# Output of a DFT surrogate for known or invented materials

With ML-r2SCAN, we obtain for a neutral arsenic vacancy defect (v(As)) in orthorhombic chromium monoarsenide (CrAs) (Pnma, #62) (As-rich chemical potentials) a formation energy E_f of 2.5 eV.